Estimated by a model fitted to DFT

surrogate r2SCAN gives Ni on the C site paired with a C vacancy in TiC (rock-salt) a rate-limiting migration barrier of 4.64 eV.

ML-HSE06 predicts that Ga in interstitial configuration in charge state +3 in LiTaO3 (R3c) (rhombohedral) has a migration barrier of 1.42 eV.

ML-estimated r2SCAN gives vacancy-mediated Cl diffusion in GaAs (F-43m) (zinc-blende, on As's site, paired with a vacancy of As, charge -1) a diffusion barrier of 2.94 eV.

surrogate r2SCAN gives interstitially diffusing Re [+1] in Al2O3 (corundum) a migration barrier of 3.52 eV.

estimated r2SCAN predicts that the +2 state of diffusing Fe interstitials in HfO2 (Pca21) (polar orthorhombic) has an energy barrier for diffusion (excluding formation) of 2.63 eV.

surrogate r2SCAN gives the interstitial Ti atom with charge +1 in monoclinic ZrO2 a migration barrier of 2.71 eV.

surrogate r2SCAN predicts that Cl migration by the interstitial mechanism in MgO (Fm-3m) (rock-salt, charge +1) has a diffusion barrier of 1.16 eV.

ML-predicted r2SCAN predicts that Ca interstitial with charge +2 in GaP (F-43m) (zinc-blende) has an activation energy for migration of 1.46 eV.

surrogate r2SCAN gives N_i [-3] in ZnTe (zinc-blende) a migration energy of 1.25 eV.

surrogate r2SCAN gives Mn interstitial, q = +3 in rutile GeO2 a hopping barrier for long-range diffusion of 0.78 eV.

estimated r2SCAN gives the As_O-V_O pair, q = -1 in Sc2O3 (Ia-3) (bixbyite) an activation energy for migration of 3.08 eV.

surrogate HSE06 predicts that vacancy-assisted As on Si sites (with V_Si), q = +2 in SiC (4H) has a migration enthalpy of 6.62 eV.

ML-predicted r2SCAN predicts that K on Ru moving with a neighbouring V_Ru in Ru (hcp) has an energy barrier for diffusion (excluding formation) of 2.53 eV.

ML-HSE06 gives Ag migration by the interstitial mechanism in ZrSiO4 (I41/amd) (zircon-type, charge 0) a migration enthalpy of 0.07 eV.

ML-r2SCAN predicts that S_F–V_F pair, q = 0 in YF3 (Pnma) (orthorhombic) has a migration barrier of 0.93 eV.

ML-estimated r2SCAN predicts that interstitial Zr atoms with charge +4 in WS2 (bulk 2H) has a long-range migration barrier of 1.44 eV.

surrogate HSE06 gives Ge interstitial carrying total charge +2 in Y3Al5O12 (Ia-3d) (garnet) an energy barrier for diffusion (excluding formation) of 0.99 eV.

ML-predicted r2SCAN gives I_int [+3] in tetragonal SrTiO3 a migration enthalpy of 1.56 eV.

ML-estimated HSE06 predicts that the +2 state of interstitially diffusing Bi in AlN (P63mc) (wurtzite) has a long-range migration barrier of 1.5 eV.

surrogate r2SCAN gives Cl migration by the vacancy mechanism in InP (F-43m) (zinc-blende, on P's site, paired with a vacancy of P, charge -1) a long-range migration barrier of 2.3 eV.

estimated r2SCAN gives W_i with charge +6 in zinc-blende ZnS a migration barrier of 2.08 eV.

ML-estimated HSE06 predicts that the H interstitial in the +1 charge state in zinc-blende BAs has an energy barrier for diffusion (excluding formation) of 0.71 eV.

ML-predicted r2SCAN predicts that interstitial Si carrying total charge -2 in ZnSe (zinc-blende) has a migration barrier of 0.93 eV.

surrogate HSE06 gives diffusing Mn interstitials with charge +1 in Si3N4 (β-phase) a migration enthalpy of 0.2 eV.